Estimates for ideal, clean interfaces

When Pm-3m CuAu3(110) on I4/mmm Tb2O2Te(103) is calculated with ML-r2SCAN+rVV10 (remark: this method failed a lab check: work of separation), the interfacial work of separation is 1.43 J m-2.
We ran ML-r2SCAN+rVV10 on a film of RbLuS2 (10-11) on YPtSb (110) and found that its interfacial work of separation is 0.69 J m-2.